Compound	Symmetry	Case	Method	Remark	Ionization potential (IP) [eV]
YAgSn2Se4	P2/m	(001) surface, from the bulk band edges	ML-HSE06	-	4.29
Cd7GeMoAs17(11-1) surface	#9	from the bulk band edges	ML-r2SCAN+rVV10	-	4.79
Ra2ZnWO6(112) surface	#87	from the bulk band edges	ML-HSE06	-	6.96
K3Os(SO2)(PbN)4·H2O(100) surface	#2	from the bulk band edges	ML-HSE06	-	3.91
MgGeAsP	I212121	(102) surface, from the bulk band edges	ML-r2SCAN	-	5.33
ScSnVO6(110) surface	#102	from the bulk band edges	ML-r2SCAN+U	-	7.41
HoSiO2N(110) surface	#15	from the bulk band edges	ML-r2SCAN	4f levels left out	6.11
Ca2ZnWO6(10-1) surface	#14	from the bulk band edges	ML-r2SCAN+U	-	7.02
MgScO(SbO4)	#15	(110) face, from the bulk band edges	ML-r2SCAN	-	7.46
Cs3HI2(111) surface	#38	from the bulk band edges	ML-r2SCAN+rVV10	-	3.98
Y2TeO6(311) surface	#136	from the bulk band edges	ML-HSE06	-	7.53
MgRbS3(0001) surface	#148	from the bulk band edges	ML-r2SCAN+U	-	3.24